Rough figures, taken from calculations and perturbed at random.

With exchange and correlation described by approximate r2SCAN with HSE06 band edges, the electron barrier for a film of CoSi₂ on BAs (001) (remark: this method failed a lab check: a barrier's change between two contacts on one III–V crystal; this method failed a lab check: a barrier's change between two nitrides or other such compounds on Si or Ge) is about 1.62 eV.
At the approximate HSE06 level, the binding energy (positive if they attract) (F_N(+2) + F_i(-1) → F_N–F_i(+1)) for F on N's site next to interstitial F in wurtzite GaN (P63mc) (remark: F_i can rearrange into a lower defect) is about 2.78 eV.
The approximate r²SCAN functional places the transition level above valence band (+3/+2) for W incorporated on the In sublattice adjacent to a H interstitial in indium gallium zinc oxide (P2/m, alloy with ordered site occupancy) at about 1.76 eV.
The approximate r2SCAN (VASP, unrelaxed, k points: 2) value of the shift of the electron barrier for the phosphorus dopant replacing silicon at site 1 of plane 1, next to 1 Ti, 1 Ge and 2 Si atoms, at the interface between Si₀.₅Ge₀.₅ and amorphous Ti₀.₅₀(Si,Ge)0.50 (sample 3) is about -0.18 eV.
With approximate r²SCAN, the energy relative to the main interface site (in place of Si, in the sixth atomic layer of Si) for As substituting for Ge or Si at the Si₀.₇₅Ge₀.₂₅/Si(001) heterointerface (areal density 1.69 × 10¹⁴ cm⁻²) (remark: the alloy is an ordered stand-in) is about 0.0 eV.
In the case of migration of the Si_{Ni}–Va_{Ni} pair in nickel (Fm3̄m, fcc), the migration barrier (in all three dimensions) from approximate r²SCAN is about 1.30 eV.
Checked the approximate r²SCAN segregation energy (from the interior of GaAs) for H as an interstitial at the interface of Al0.5Ga0.5As on GaAs(001) (1.56×10¹⁴ per cm²) and got 0.0 eV.
For a system consisting of interstitial F in bixbyite In2O3 (Ia-3) (remark: F_i(+1) can rearrange into a lower defect; F_i can rearrange into a lower defect), the approximate HSE06 transition level below conduction band (+1/0) is about 2.40 eV.
